Approximate values: calculated results with some random noise added.

For the NiSi₂ (111)/BeO (112̄0) interface (remark: this method failed a lab check: work of separation), the approximate r2SCAN+rVV10 work of interfacial separation is 0.51 J/m2.
Estimated work of interfacial separation for Fm-3m LaTe(100) on Cc Ga2Se3(010) (remark: this method failed a lab check: work of separation) (approximate r2SCAN+rVV10): about 1.03 J/m2.
System: the Ba₂NF (101̄1)/Ho₂O₃ (110) interface; functional: approximate r2SCAN+rVV10; work of interfacial separation: about 1.0 J/m2.
With approximate r2SCAN+rVV10, the work of interfacial separation for Fm-3m LaN(100) on R-3c Al2O3(11-23) is 1.95 J/m2.
For the work of interfacial separation of the SnSb₂Te₄ (0001)/ScAl₃N₄ (010) [wurtzite (11-20)] interface, approximate r2SCAN+rVV10 yields 0.3 J/m2.
In approximate r2SCAN+rVV10, the work of interfacial separation associated with the ZrSi (010)/Si₃Ge (110) [diamond structure (100)] interface (remark: this method failed a lab check: work of separation) is about 2.90 J/m2.
For P21/c MoO2(010) on Cmcm CaAg(010), the work of interfacial separation at the approximate r2SCAN+rVV10 level of theory is about 1.91 J/m2.
[approximate r2SCAN+rVV10] The work of interfacial separation for the TaTe₄ (110)/MnAs (101̄0) interface is about 0.34 J/m2.
Result for the Ti₃AlN (100)/ZrRh₃ (100) interface, approximate r2SCAN+rVV10 level, work of interfacial separation: 6.2 J/m2.
Approximate r2SCAN+rVV10 work of interfacial separation for Pm-3m TiTc(100) on P42/mmc PtS(101) (remark: this method failed a lab check: work of separation): about 3.69 J/m2.
For the Ta₂Te₃ (201̄)/MgAu (100) interface, the work of interfacial separation at the approximate r2SCAN+rVV10 level of theory is 1.36 J/m2.
The approximate r2SCAN+rVV10 result for the work of interfacial separation of the Ti₃SiC₂ (0001)/cubic GeTe (111) interface (remark: this method failed a lab check: work of separation) is about 3.47 J/m2.
Estimated work of interfacial separation for the Cr₅B₃ (001)/SrBi₂Ta₂O₉ (100) interface (remark: this method failed a lab check: work of separation) (approximate r2SCAN+rVV10): about 4.16 J/m2.
Question: For the TiSi (210)/Ta₂Se (001) interface, what is the work of interfacial separation in approximate r2SCAN+rVV10? Answer: 1.00 J/m2.
The approximate r2SCAN+rVV10 data give the work of interfacial separation for the HfN (100)/Sc₂S₃ (001) interface (remark: this method failed a lab check: work of separation) as about 0.9 J/m2.
Next is the NiSb₂ (010)/4H SiC (112̄0) interface (remark: this method failed a lab check: work of separation), where approximate r2SCAN+rVV10 puts the work of interfacial separation at about 2.25 J/m2.
Note that the approximate r2SCAN+rVV10 work of interfacial separation for the CoGa₃ (100)/Al (100) interface is 2.22 J/m2.
If you need the work of separation (WoS) for the interface between Cd (0001) and C40-structured TaSi₂ (112̄1), approximate r2SCAN+rVV10 gives about 1.44 J/m2.
